Estimated by a model fitted to DFT

Co₂AlSi₂(112̄0) (P3̄m1)/BiPO₄(101̄0) (P3₁21) interface / ML-estimated r2SCAN+rVV10 (remark: this method failed a lab check: work of separation) / W_sep 1.1 J/m^2